KScBi (Pbca) was studied in ML-r²SCAN, where its predicted least direct gap equals 0.51 eV. KB3C2H12 (Cmcm) was studied in ML-r²SCAN, where its predicted least direct gap equals 6.48 eV. AgMg2AlTe4 (Pmn21) was studied in ML-HSE06+D3, where its predicted least direct gap equals 2.79 eV. Within ML-r²SCAN+rVV10, C15H16ClNO2S (P-1) is found to have a predicted least direct gap of 3.70 eV. Within ML-r²SCAN+U, CsTlGe2Mo3O12 (P2_13) is found to have a predicted least direct gap of 3.42 eV. CoSbF6 (C2/c) was studied in ML-r²SCAN+U, where its predicted least direct gap equals 2.46 eV. Within ML-HSE, IrV3O9 (Cc) is found to have a predicted least direct gap of 1.76 eV. Within ML-r²SCAN, HfSnO4 (P-421m) is found to have a predicted least direct gap of 3.27 eV. Na2CaWO4 (Pmn21) was studied in ML-r²SCAN, where its predicted least direct gap equals 1.38 eV. Within ML-HSE, LaRhO3 (I4_1/amd) is found to have a predicted least direct gap of 2.08 eV. Within ML-r²SCAN+rVV10, K3La2GeSe6 (C2/m) is found to have a predicted least direct gap of 0.72 eV. Within ML-HSE, Mg3ZnTe4 (Pmn21) is found to have a predicted least direct gap of 3.06 eV. Ag2Zn2US6 (C2/m) was studied in ML-r²SCAN, where its predicted least direct gap equals 0.62 eV. Within ML-HSE, Cu4CrO4 (P2_1/m) is found to have a predicted least direct gap of 1.63 eV. Ti3Cd3In16Si2O37 (R32) was studied in ML-r²SCANh, where its predicted least direct gap equals 3.27 eV. Within ML-HSE06+D3, HgHSeF (P21/m) is found to have a predicted least direct gap of 2.42 eV. Ho4Se3O3 (P63/m) was studied in ML-r²SCANh (remark: 4f levels left out), where its predicted least direct gap equals 3.11 eV. Within ML-r²SCAN, Mg4PtF12 (P2_12_12) is found to have a predicted least direct gap of 3.09 eV. BiNbO4 (P32) was studied in ML-r²SCAN, where its predicted least direct gap equals 3.48 eV. Within ML-r²SCAN+rVV10, TiB2PCl4 (P-1) is found to have a predicted least direct gap of 1.07 eV. La2Ge2Te4S7 (Pna2_1) was studied in ML-r²SCAN+rVV10, where its predicted least direct gap equals 0.95 eV. Within ML-r²SCAN, Mg2HgF6 (P42/mnm) is found to have a predicted least direct gap of 3.66 eV. Within ML-r²SCAN, Sr3Ti3O6(BO3)2 (Pmc2_1) is found to have a predicted least direct gap of 2.82 eV. Na2Ca3SnP4 (I-42m) was studied in ML-HSEsol, where its predicted least direct gap equals 1.82 eV. Within ML-r²SCAN, Li5PaSe5 (C2/m) is found to have a predicted least direct gap of 1.80 eV. KTlZnF6 (P-31c) was studied in ML-r²SCAN+U, where its predicted least direct gap equals 3.71 eV. Within ML-HSE, SnSiS4 (I-4) is found to have a predicted least direct gap of 3.28 eV. Within ML-r²SCAN+D4, CdSe (Imm2) is found to have a predicted least direct gap of 1.04 eV. BaSnBi2S6 (C2/c) was studied in ML-r²SCAN+rVV10, where its predicted least direct gap equals 1.33 eV. AgCd2GaTe4 (I-42m) was studied in ML-r²SCAN, where its predicted least direct gap equals 0.98 eV. Mg4CdO5 (P3m1) was studied in ML-HSEsol, where its predicted least direct gap equals 2.93 eV. Ca15PoS14 (P6_3/mmc) was studied in ML-HSE, where its predicted least direct gap equals 2.10 eV.